Surrogate-model predictions

Formula & Symmetry & Case & Method & Neutral-state association energy [eV] \\
\hline
wurtzite AlN & P63mc & vacancy of Al next to interstitial N & estimated HSE06 & 4.38 \\